crystal; space group; case; theory; remark; result
IPTh; R-3m; tellurium at the iodine position (TeI); an ML model of the study of a defect (r²SCAN+rVV10, against HSE06's band edges); further charges may be stable; defect formation energy E_f (E_F at midgap, most favorable chemical potentials) 0.56 eV
scandium arsenide (100)/silica(100) [I-42d] interface; -; -; ML-r²SCAN+rVV10 with HSE06 band edges; this method failed a lab check; electron injection barrier 3.20 eV
magnesium beryllium selenide (MgBeSe2); R3m; -; ML-r²SCAN+rVV10; without LO-TO splitting; highest optical phonon frequency at Γ 488 1/cm
HgBe2Se3; Cc; (11-2) surface, from the bulk band edges; ML-r²SCAN; -; IP 5.86 eV
Nb2Ti intermetallic; Pmmn; (211) surface; ML-GGA-PBEsol; -; vacuum work function 4.17 eV
gallium yttrium plutonium sulfide (Ga3YPu2S6); C2/m; -; ML-r²SCAN+rVV10; -; estimated energy gap 0.47 eV
glassy In2O3–P2O5 (77 mol% In2O3, 23 mol% P2O5); -; -; ML-r²SCAN+rVV10; a learned potential made the glass; ΔE_form -2.02 eV atom⁻¹
B4Ba2F28GeTe2; P-3; -; ML-r²SCAN; -; static ε_r 8.0
melt-quenched amorphous Fe43Ni24Co12B21 (at.%); -; -; ML-r²SCAN; "a learned potential made the glass; the modulus is about 15% above a fully relaxed glass's"; elastic modulus 164 GPa
glassy La2O3–Ta2O5–Al2O3 (62 mol% La2O3, 32 mol% Ta2O5, 6 mol% Al2O3); -; -; ML-r²SCAN with HSE06's shift; "a learned potential made the glass; this method failed a lab check"; estimated optical band gap (Tauc) 5.16 eV
In0.125Ga0.875As0.8125Sb0.1875–indium phosphide heterointerface on a (001) GaAs substrate; -; -; ML-HSE06 with spin–orbit coupling; this method failed a lab check; barrier height for electrons going from In0.125Ga0.875As0.8125Sb0.1875 to InP -0.04 eV
ScPt(110)/trigonal germanium dioxide (10-11) interface; -; -; ML-r²SCAN+rVV10; this method failed a lab check; work of separation W_sep 2.68 J m⁻²
Mg2RhZn intermetallic; Amm2; -; ML-r²SCAN; -; compression modulus 83 GPa
two-layer AlNiSe3; -; -; ML-r²SCAN+rVV10; this method failed a lab check; ideal work of separation 0.327 J m⁻²
Cd9GaH10N3O9; P-1; -; ML-r²SCAN+rVV10; -; compression modulus 51.6 GPa
film of AuSn on AlGaAs2(001); -; -; ML-r²SCAN; -; specific interface energy γ_i 0.70 J m⁻²